{"compound": "Tl2ZnGeTe4", "space_group": "I-42m", "method": "ML-r2SCAN+rVV10", "m_h [m₀]": 0.47}
{"compound": "ZnScGaSe3S", "space_group": "P1", "method": "ML-r2SCAN+rVV10", "m_h [m₀]": 0.77}
{"compound": "C13H9ClFNO", "space_group": "Cc", "system": "carriers: holes", "method": "ML-HSE06 with spin-orbit coupling where it matters, averaged at 300 K, over all directions", "HSE06 mean hole effective mass m_h* [m₀]": 8.5}
{"compound": "CaReO3", "space_group": "Pnma", "method": "ML-DFT (r2SCAN)", "m_h [m₀]": 2.41}
{"compound": "ZnBe2S3", "space_group": "Fdd2", "method": "ML-DFT (r2SCAN)", "m_h [m₀]": 0.81}
{"compound": "TlSn2CuF8", "space_group": "P-1", "method": "ML-r2SCAN+U+rVV10", "m_h [m₀]": 9.2}
{"compound": "LiLa6O4(GaO3)3F2", "space_group": "C2/c", "method": "ML-DFT (r2SCAN)", "m_h [m₀]": 3.4}
{"compound": "Pb2Mn3(HPO4)2(PO4)2", "space_group": "P21/c", "method": "ML-r2SCAN+U+rVV10", "m_h [m₀]": 15.4}
{"compound": "La5GeI9Br2O2", "space_group": "P-1", "method": "ML-r2SCAN+rVV10", "m_h [m₀]": 7.4}
{"compound": "Mg4AsPIBr", "space_group": "I41/acd", "method": "ML-r2SCAN+rVV10", "m_h [m₀]": 1.75}
{"compound": "FrKF4", "space_group": "C2/c", "method": "ML-DFT (r2SCAN)", "m_h [m₀]": 12.3}
{"compound": "BaYSi4N7", "space_group": "P63mc", "system": "carriers: holes", "method": "ML-HSE06 with spin-orbit coupling where it matters, averaged at 300 K, over all directions", "HSE06 mean hole effective mass m_h* [m₀]": 1.75}